A fitted model's guesses for known or invented materials (not calculations):

When TlAsSe3 [R3m] is calculated with ML-r2SCAN+rVV10, the predicted VBM–CBM gap is 0.12 eV.